Properties predicted by machine learning for real and hypothetical materials (not first-principles results).

We ran ML-r2SCAN+rVV10 on a tetragonal tin dioxide (100)/tetragonal copper aluminum disulfide (110) junction (remark: this method failed a lab check) and found that its work of separation W_sep is 1.1 J m-2. When amorphous Si–Al–La–O (20.8 at.% Si, 11.1 at.% Al, 3.9 at.% La and 64.2 at.% O) is calculated with ML-DFT (r2SCAN) (remark: a learned potential made the glass), the predicted bandgap with tail states is 4.3 eV. We ran ML-DFT (r2SCAN) on the (121) surface of In2TaO5 [P2/c] and found that its ionization potential is 6.0 eV. When Ba3WN4(010) [Pbca, no. 61] is calculated with ML-DFT (r2SCAN), the γ_surf is 0.6 J m-2.